Na7Y14Zr2Ta4S22 (Imma); ML-r²SCAN; enthalpy of formation: -1.85 eV atom⁻¹